Estimates for ideal, clean interfaces

- ScPd3 (111)/PtSe2 (0001) interface: estimated r²SCAN+rVV10 work per unit area to separate the interface into two free surfaces 1.6 J m⁻²
- Fd-3m ScNi2(100) on P2/c MgWO4(010): estimated r²SCAN+rVV10 (remark: this method failed a lab check: work of separation) work per unit area to separate the interface into two free surfaces 1.75 J m⁻²
- Ti3Al (20-21)/TaO2 (110) interface: estimated r²SCAN+rVV10 work per unit area to separate the interface into two free surfaces 3.22 J m⁻²
- Pt2Si3 (0001)/NiGe (011) interface: estimated r²SCAN+rVV10 work per unit area to separate the interface into two free surfaces 2.12 J m⁻²
- F-43m ScNiSb(110) on Fm-3m RbH(110): estimated r²SCAN+rVV10 work per unit area to separate the interface into two free surfaces 1.36 J m⁻²
- P6/mmm LaZn5(0001) on Fm-3m Mg2Si(111): estimated r²SCAN+rVV10 (remark: this method failed a lab check: work of separation) work per unit area to separate the interface into two free surfaces 1.3 J m⁻²
- C2/m NbTe2(20-1) on Fm-3m ZrO2(110): estimated r²SCAN+rVV10 (remark: this method failed a lab check: work of separation) work per unit area to separate the interface into two free surfaces 0.45 J m⁻²
- PtIn2 (111)/TaN (10-10) (P-62m) interface: estimated r²SCAN+rVV10 work per unit area to separate the interface into two free surfaces 2.4 J m⁻²
- RuAl (100)/WN (0001) interface: estimated r²SCAN+rVV10 work per unit area to separate the interface into two free surfaces 6.78 J m⁻²
- ZrB2 (10-11)/Os (10-10) interface: estimated r²SCAN+rVV10 work per unit area to separate the interface into two free surfaces 4.64 J m⁻²
- Pm-3m SrMg(100) on P4/nmm AgLaOS(102): estimated r²SCAN+rVV10 (remark: this method failed a lab check: work of separation) work per unit area to separate the interface into two free surfaces 1.52 J m⁻²
- Ni (100)/IrO2 (110) interface: estimated r²SCAN+rVV10 work per unit area to separate the interface into two free surfaces 2.9 J m⁻²
- ZrO2 (−111) (baddeleyite type)/CuAu (101) interface: estimated r²SCAN+rVV10 (remark: this method failed a lab check: a work of adhesion's change between two substrates) reversible work per unit area to separate the interface into two free surfaces 0.86 J m⁻²
- Pnma Ru2Si(010) on P63/mcm Ti5Si3(10-11): estimated r²SCAN+rVV10 work per unit area to separate the interface into two free surfaces 4.55 J m⁻²
- Fm-3m CoSi2(111) on R-3m YOF(0001): estimated r²SCAN+rVV10 (remark: this method failed a lab check: work of separation) work per unit area to separate the interface into two free surfaces 0.62 J m⁻²
- Nb5Si3 (110)/Nb (110) interface: estimated r²SCAN+rVV10 work per unit area to separate the interface into two free surfaces 4.1 J m⁻²
- InTe (100)/LiH (100) interface: estimated r²SCAN+rVV10 (remark: this method failed a lab check: work of separation) work per unit area to separate the interface into two free surfaces 0.39 J m⁻²
- Fd-3m ZnAl2O4(100) on F-43m GaAs(100): estimated r²SCAN+rVV10 work per unit area to separate the interface into two free surfaces 2.21 J m⁻²
- P63/mmc Ti(10-11) on Pm-3m KMgH3(110): estimated r²SCAN+rVV10 (remark: this method failed a lab check: work of separation) work per unit area to separate the interface into two free surfaces 1.84 J m⁻²
- TiTc (110)/LuRh2 (100) interface: estimated r²SCAN+rVV10 work per unit area to separate the interface into two free surfaces 4.13 J m⁻²
- Na(110) on Bi2O3(010) (bismite structure): estimated r²SCAN+rVV10 (remark: this method failed a lab check: a work of adhesion's change between two substrates) reversible work per unit area to separate the interface into two free surfaces 0.61 J m⁻²
- AuSn (0001)/AlB2 (10-11) interface: estimated r²SCAN+rVV10 work per unit area to separate the interface into two free surfaces 1.97 J m⁻²
- VRh3 (100)/Cu2ZnGeTe4 (001) interface: estimated r²SCAN+rVV10 (remark: this method failed a lab check: work of separation) work per unit area to separate the interface into two free surfaces 3.21 J m⁻²
- FeB-structured HfSi (111)/Ni (001) interface: estimated r²SCAN+rVV10 (remark: this method has passed no lab check, and failed one on pairs that react) reversible work per unit area to separate the interface into two free surfaces 4.51 J m⁻²
- CsF (100)/Sr3Sn2O7 (100) interface: estimated r²SCAN+rVV10 work per unit area to separate the interface into two free surfaces 0.88 J m⁻²
- BaO-terminated cubic perovskite-structured BaZrO3 (001)/Os (0001) interface: estimated r²SCAN+rVV10 (remark: this method failed a lab check: a work of adhesion's change between two substrates) reversible work per unit area to separate the interface into two free surfaces 0.73 J m⁻²
- rock salt-structured TaC (001)/Ni (001) interface: estimated r²SCAN+rVV10 (remark: this method has passed no lab check, and failed one on pairs that react) reversible work per unit area to separate the interface into two free surfaces 3.45 J m⁻²
- Cmce Ga(100) on P-3m1 SiTe2(0001): estimated r²SCAN+rVV10 work per unit area to separate the interface into two free surfaces 0.59 J m⁻²
- CaMoO4 (001)/CaGeN2 (001) interface: estimated r²SCAN+rVV10 work per unit area to separate the interface into two free surfaces 1.37 J m⁻²
- Cu3Au (111)/Sr2Ge (100) interface: estimated r²SCAN+rVV10 (remark: this method failed a lab check: work of separation) work per unit area to separate the interface into two free surfaces 1.45 J m⁻²
- FeB-structured ZrSi (111)/Rh (001) interface: estimated r²SCAN+rVV10 (remark: this method has passed no lab check, and failed one on pairs that react) reversible work per unit area to separate the interface into two free surfaces 4.92 J m⁻²
- Mo2N (100)/SrTl (110) interface: estimated r²SCAN+rVV10 work per unit area to separate the interface into two free surfaces 1.9 J m⁻²